Learned estimates of DFT results for real and hypothetical materials (not simulated directly):

Formula  Functional  Interface energy [J/m²]
film of ScNi on BAs(001)  ML-r²SCAN  -0.21
film of VRh on Si(111)  ML-r²SCAN  -0.83
PtSn2 on O-terminated diamond(110)  ML-r²SCAN  1.41
film of Ni2Ge on Si(111)  ML-r²SCAN  0.07
film of NbIr on β-Ga2O3(100)  ML-r²SCAN  0.29
film of ScAg on 4H-SiC(000-1)  ML-r²SCAN  1.16
film of PdSn4 on InAs(001)  ML-r²SCAN  0.54
film of ZrZn on AlN(10-10)  ML-r²SCAN  1.68
film of Zr6FeAl2 on 4H-SiC(0001)  ML-r²SCAN  1.21
film of LaSn3 on α-Ga2O3(0001)  ML-r²SCAN  -1.35
Zr6FeAl2 on Si(001), with segregated Al  ML-r²SCAN  -0.19
film of NbB on H-terminated diamond(001)  ML-r²SCAN  3.39
film of YIn on SiGe(001)  ML-r²SCAN  -0.27
film of V on O-terminated diamond(111)  ML-r²SCAN  -6.23
ScB2 on InGaAs2(001)  ML-r²SCAN  0.85
film of Tl on CdZnTe2(001)  ML-r²SCAN  0.15
Ca on AlGaAs2(001)  ML-r²SCAN  -2.86
YPd3 on InP(001)  ML-r²SCAN  0.06
film of Ba on GaN(000-1)  ML-r²SCAN  0.75
Ni2Si on Ga2AsSb(001)  ML-r²SCAN  1.28
film of TiSb on Si(110)  ML-r²SCAN  0.70
film of YZn12 on CdSe(000-1)  ML-r²SCAN  0.10
ZrNi on InP(001)  ML-r²SCAN  -0.70
LuB2 on In2AsP(001)  ML-r²SCAN  0.61
HfAl3 on AlGaN2(10-10)  ML-r²SCAN  0.93
film of Ag3Sb on GaN(0001)  ML-r²SCAN  1.39
LaB6 on Si(001), with segregated Hf  ML-r²SCAN  1.21
RhSi on β-Ga2O3(100)  ML-r²SCAN  1.16
film of HfIr3 on InGaAs2(001)  ML-r²SCAN  0.84
film of YGa6 on 6H-SiC(0001)  ML-r²SCAN  1.48
film of TiPt3 on BP(110)  ML-r²SCAN  1.55
film of ScZn on Si(110)  ML-r²SCAN  -0.13